Estimates for ideal, clean interfaces

estimated r²SCAN+rVV10 gives the Ba2ZnBi2(010)/Zr3GeO8(001) interface a work of separation (WoS) of 0.81 J/m^2.